ML estimates for real and hypothetical materials (not first-principles results)

Q: What does ML-r2SCAN give for Tl2SrF8 [C2, #5]?
A: The abs(d_h) is 0.9 pC/N.

Task: estimate the ML-r2SCAN result for chalcopyrite SnBeP2.
Answer: abs(d_h) 0.1 pC/N

Q: What does ML-r2SCAN+U and HSE06 give for CrHfMnO6 [P42nm, #102]?
A: The abs(d_h) is 0.7 pC/N.

Q: What does ML-r2SCAN+rVV10 and r2SCAN give for AlCuP2Se6 [R3, #146]?
A: The abs(d_h) is 1.0 pC/N.

Q: What does ML-r2SCAN+rVV10 and r2SCAN give for Al2CuNaS4 [Pc, #7]?
A: The abs(d_h) is 0.6 pC/N.

Task: estimate the ML-r2SCAN+U and HSE06 result for CaAmCrWO6 [P1].
Answer: abs(d_h) 1.0 pC/N

Task: estimate the ML-r2SCAN result for TiGa2MgO6 [R3, #146].
Answer: abs(d_h) 1.8 pC/N

Task: estimate the ML-r2SCAN+rVV10 and r2SCAN result for Mo3WO4S4 [P3m1, #156].
Answer: abs(d_h) 0.3 pC/N

Task: estimate the ML-r2SCAN result for Ti2CaBaO6 [Pmc21, #26].
Answer: abs(d_h) 31.4 pC/N

Q: What does ML-r2SCAN give for Mg4Li3H6BrCl4 [P-6, #174]?
A: The abs(d_h) is 0.1 pC/N.

Q: What does ML-r2SCAN give for Li3AsO4 [Pmn21]?
A: The abs(d_h) is 0.9 pC/N.

Q: What does ML-r2SCAN give for Gd10W3O24 [P21]?
A: The abs(d_h) is 1.7 pC/N.

Q: What does ML-r2SCAN give for CaZn2CrN4 [I-42m]?
A: The abs(d_h) is 0.1 pC/N.

Q: What does ML-r2SCAN give for TiGaSbO6 [P42nm, #102]?
A: The abs(d_h) is 0.7 pC/N.

Q: What does ML-r2SCAN give for BaCaAl2Si2N6 [P1]?
A: The abs(d_h) is 1.2 pC/N.

Q: What does ML-r2SCAN and HSE06 give for TaRuScO6 [P42nm, #102]?
A: The abs(d_h) is 1.2 pC/N.

Q: What does ML-r2SCAN give for V2Ca4O9 [P21, #4]?
A: The abs(d_h) is 2.7 pC/N.

Q: What does ML-r2SCAN give for RaB12H12 [P31c, #159]?
A: The abs(d_h) is 0.2 pC/N.

Q: What does ML-r2SCAN give for BaMgSbH [P3m1]?
A: The abs(d_h) is 3.3 pC/N.

Task: estimate the ML-r2SCAN result for In2SbP [I-42m].
Answer: abs(d_h) 0.0 pC/N

Q: What does ML-r2SCAN give for Al2CaGeBH5 [P3m1, #156]?
A: The abs(d_h) is 6.2 pC/N.

Q: What does ML-r2SCAN give for MgZnTe2 [Pna21]?
A: The abs(d_h) is 0.4 pC/N.

Task: estimate the ML-r2SCAN result for LiSr3Pb3B3O9F4 [R3m, #160].
Answer: abs(d_h) 2.1 pC/N

Q: What does ML-r2SCAN give for diphosphorus trisulfide [Imm2, #44]?
A: The abs(d_h) is 3.0 pC/N.